Rough figures, taken from calculations and perturbed at random

Within approximate HSE06, S on the O site beside Li at a Ga site in β-Ga2O3 (remark: Li_Ga–S_O(+4) has rearranged away from the named sites) is found to have a distance of the +4/+2 level below the conduction band of 1.93 eV.